To the reader: each result here is what a machine-learned model estimates the named functional would give, not a calculation or measurement. Some random noise has been added.

Method: ML-predicted HSE06 hybrid DFT; property: binding energy (energy cost of separating the pair) for neutral defects; structure: a complex of substitutional Cr and substitutional In in Si; value: 0.7 eV.
For In (101)/B-terminated TaB2 (0001) with 1.00 ML of N between film and substrate (remark: this method has passed no lab check, and failed one on pairs that react), the relaxed work of separation (cost per unit area of detaching the film, with the impurity on the more favourable face) expected from ML-predicted r2SCAN+rVV10 is 0.9 J m⁻².
The ML-predicted HSE06 hybrid DFT value of the association energy (neutral defects, positive = bound) for the N-Sb pair (N_O–Sb_O) in magnesia is 0.58 eV.
Method: ML-predicted HSE06 hybrid DFT; property: complex binding energy for neutral defects (positive means attraction); structure: Cd on Si's site next to interstitial Ag in diamond cubic Si (Fd-3m); value: 1.9 eV.
The ML-predicted r2SCAN meta-GGA number for the best-site segregation energy (interface minus semiconductor interior) of B on a host lattice site sitting between the Zr5Ge3 film and the Si (111) surface (remark: an idealized interface) is -0.8 eV.
Within ML-predicted HSE06 hybrid DFT, the binding energy of the complex for neutral pair from neutral constituents (positive means attraction) for As on O's site next to Te on O's site in wurtzite ZnO (P63mc) comes to about 0.53 eV.
As for the Na (110)/SnO (001) junction incorporating Cl at 10.4 atoms per nm² (remark: this method failed a lab check: a work of adhesion's change between two substrates), the work of separation (relaxed, with the impurity staying on whichever surface gives the lower energy) with ML-predicted r2SCAN+rVV10 comes out at about 0.3 J m⁻².
Q: What is the ML-predicted HSE06 hybrid DFT association energy (energy released on pairing) for neutral pair from neutral constituents for a hydrogen–boron defect pair (H_O–Bᵢ) in cubic scandium oxide? A: 1.1 eV.
Modelling Be on Si's site next to interstitial Ru in diamond cubic Si (Fd-3m) with ML-predicted HSE06 hybrid DFT, one finds that the complex binding energy (neutral defects, energy cost of separating the pair) is 2.53 eV.
